# Properties predicted by machine learning for materials that may not exist

[ML-r2SCAN meta-GGA] Rb2Pb(SeO4)2 (R-3m): G-modulus = 19.8 GPa
[ML-r2SCAN meta-GGA] Sr2RhTe2 (P-3m1): G-modulus = 17.0 GPa
[ML-r2SCAN meta-GGA] YPd2AlC (Cmcm): G-modulus = 44.0 GPa
[ML-DFT (PBEsol)] Rb2MgAuAs (Cmcm): G-modulus = 9.8 GPa
[ML-r2SCAN meta-GGA] GaAl3N4 (R3m): G-modulus = 128 GPa
[ML-r2SCAN meta-GGA] PtSiSb2 (P21/c): G-modulus = 52 GPa
[ML-r2SCAN meta-GGA] Ba2Zr2O5 (Imma): G-modulus = 70 GPa
[ML-r2SCAN+U] Ba3Hf2Ti3Bi4O19 (P-1): G-modulus = 46.9 GPa